Estimated by a model fitted to DFT

Within estimated r2SCAN+rVV10, the CsCuO(110)/ZnSe(110) interface is found to have a work of separation of 0.3 J/m².

Within estimated r2SCAN+rVV10, the CaSnF6(01-12)/MgRh2O4(111) interface is found to have a work of separation of 0.9 J/m².

the Nb(100)/ZrAl3(001) interface was studied in estimated r2SCAN+rVV10, where its work of separation equals 3.8 J/m².

Within estimated r2SCAN+rVV10, the NdHg(100)/LaPt2(110) interface is found to have a work of separation of 2.9 J/m².

Within estimated r2SCAN+rVV10, Cu3Au(111)/layered boron nitride-structured BN(0001) (remark: this method failed its lab check) is found to have a work of separation of 0.5 J/m².

the ZrTe2(0001)/Ta5N6(0001) interface was studied in estimated r2SCAN+rVV10, where its work of separation equals 1.8 J/m².

Within estimated r2SCAN+rVV10, the MoO3(100)/Gd3NbO7(010) interface is found to have a work of separation of 1.4 J/m².

Within estimated r2SCAN+rVV10, P4/mmm FePt(001) on I-43d Y2C3(100) is found to have a work of separation of 2.7 J/m².

Within estimated r2SCAN+rVV10, P63/mmc Dy(10-10) on R-3m B6As(10-11) (remark: this method failed a lab check: work of separation) is found to have a work of separation of 3.9 J/m².

Within estimated r2SCAN+rVV10, the NaHoS2(0001)/Ge2As2Te5(0001) interface is found to have a work of separation of 0.3 J/m².

the HfH2(101)/Ba3As2O8(0001) interface was studied in estimated r2SCAN+rVV10 (remark: this method failed a lab check: work of separation), where its work of separation equals 0.3 J/m².

the Cu2GeS3(010)/Cs2ZrCl6(110) interface was studied in estimated r2SCAN+rVV10, where its work of separation equals 0.3 J/m².